These calculated values have been blurred a little, so none is exact.

Approximate DFT-r2SCAN predicts the free energy of grain boundary segregation for O in the Ag matrix (T = 850 K) to be -0.65 eV.
The predicted free energy of grain boundary segregation for Ni in the Co matrix (T = 400 K), using approximate DFT-r2SCAN, is -0.03 eV.
With approximate DFT-r2SCAN, the free energy of grain boundary segregation for I in Mo at 600 K is -1.66 eV.
Turning to Ru in the Co matrix (T = 400 K), the approximate DFT-r2SCAN free energy of grain boundary segregation amounts to about -0.31 eV.
Estimated free energy of grain boundary segregation for Ir in Pt at 450 K (approximate DFT-r2SCAN): about 0.0 eV.
Within the approximate DFT-r2SCAN approximation, the free energy of grain boundary segregation for I in the Pd matrix (T = 600 K) takes the value -0.58 eV.
With the approximate DFT-r2SCAN functional, the free energy of grain boundary segregation for Ca in the Rh matrix (T = 800 K) works out to -1.52 eV.
In the approximate DFT-r2SCAN description of Hf in hcp Co at 600 K, the free energy of grain boundary segregation is -0.5 eV.
The approximate DFT-r2SCAN functional places the free energy of grain boundary segregation for Ru in the Mo matrix (T = 650 K) at -1.07 eV.
Based on approximate DFT-r2SCAN, the free energy of grain boundary segregation for Mg in W at 900 K is estimated at -0.9 eV.
In approximate DFT-r2SCAN, the free energy of grain boundary segregation associated with S in Cu at 800 K is -0.95 eV.
Turning to Ti in the Mo matrix (T = 550 K), the approximate DFT-r2SCAN free energy of grain boundary segregation amounts to -0.08 eV.
We report the approximate DFT-r2SCAN free energy of grain boundary segregation for H in the Rh matrix (T = 750 K) as 0.0 eV.
With exchange and correlation described by approximate DFT-r2SCAN, the free energy of grain boundary segregation for Tc in the Au matrix (T = 500 K) is about -0.22 eV.
